Estimated by a model fitted to DFT

| Formula | Theory | Remark | Work of separation [J/m²] |
|---|---|---|---|
| HoHg(111)/AuSn(0001) interface | estimated r2SCAN+rVV10 | - | 2.95 |
| Sn(101)/TiGe₂(001) interface | estimated r2SCAN+rVV10 | - | 1.55 |
| HfRu(100)/Hf₅Si₃(101̄0) interface | estimated r2SCAN+rVV10 | - | 5.19 |
| Fe(110) on Al-ended Ti2AlN(0001) (211 MAX structure) | estimated r2SCAN+rVV10 | this method has passed no lab check, and failed one on pairs that react | 3.92 |
| Na(110)/CaZn₂P₂(0001) interface | estimated r2SCAN+rVV10 | this method failed a lab check: work of separation | 0.71 |
| WC(101̄1)/Ba₂ZnSb₂(010) interface | estimated r2SCAN+rVV10 | this method failed a lab check: work of separation | 1.35 |
| CuBS₂(110)/Li₂O(111) interface | estimated r2SCAN+rVV10 | - | 0.31 |
| P4/mmm TaRu(111) on P4mm BaTiO3(210) | estimated r2SCAN+rVV10 | this method failed a lab check: work of separation | 2.49 |
| Fd-3m Si(100) on R-3m RbYS2(11-20) | estimated r2SCAN+rVV10 | - | 0.94 |
| In(101)/FePt(100) interface | estimated r2SCAN+rVV10 | - | 2.95 |
| Fm-3m Ag(100) on Pm-3n Nb3Ge(110) | estimated r2SCAN+rVV10 | - | 2.76 |
| Im-3m Li(100) on P42/mnm TaO2(100) | estimated r2SCAN+rVV10 | - | 1.33 |
| Zr(0001)/CaZrO₃(100) interface | estimated r2SCAN+rVV10 | this method failed a lab check: work of separation | 2.27 |
| Mo₂N(100)/PbClF(001) interface | estimated r2SCAN+rVV10 | this method failed a lab check: work of separation | 0.77 |
| Fm-3m InTe(100) on P-3m1 PtS2(0001) | estimated r2SCAN+rVV10 | this method failed a lab check: work of separation | 0.39 |
| Im-3m W(110) on P63/mmc Lu(0001) | estimated r2SCAN+rVV10 | - | 3.99 |